Surrogate-model predictions for known or invented materials (not first-principles results):

Task: estimate the ML-DFT-r2SCAN result for Hf5Sn3 on diamond(001).
Answer: interfacial energy 3.24 J m-2

Task: estimate the ML-r2SCAN+D3 result for a-As–Te–Se (19 at.% As, 6 at.% Te and 75 at.% Se) (remark: a learned potential made the glass).
Answer: E_form 0.04 eV atom⁻¹